Within ML-r²SCAN+rVV10, Ba₅PAt₅ [C2/m, #12] is found to have a Drude plasma energy ħΩ_p of 1.99 eV.
Within ML-r²SCAN+rVV10, F-43m ZnTe(110) on R-3m CaCN2(01-12) (remark: this method failed a lab check) is found to have an interfacial work of separation of 0.41 J m⁻².